Estimates, from a fitted model

Table. ML-estimated optical refractive index.
CuH7HfK, 2.2
Rb2Er2PdBr12, 1.9
NiCl₂O₇H₂ (#15), 1.6
Sr₂In₃Cl₁₃, 1.7
Rb2AlF5, 1.4
Sr2InAlO5, 1.8
Tl₃PO₃ (#160), 2.4
CF3, 1.3
Al₀.₀₇Ga₀.₉₃As, 3.4
CdH₄Cl₂O₂, 1.7
ClAg(CSe)₂, 2.3
Ca₅Ho₈Mn₄O₂₁, 2.0
Sr₃CaMnO₆, 2.1
Zn₁.₀₀₇Te₀.₉₄₅Sb₀.₀₂₄₅B₀.₀₂₄₅, 2.9
CrGeSbO₆, 2.1
Cd₃AgBiS₅, 2.9
Nd₃Nb₃ZnO₁₃, 2.2
(NH4)2PdBr6 (Fm-3m), 2.0
Li3MnPCO7, 1.6
Ge₂CCl₂O₃, 1.6
KZr2FeF11, 1.4
Ge₂F₂O, 1.8
Pr₂Sr₃H₁₂Co₂O₁₅, 1.8
BiHO₅S (#14), 1.9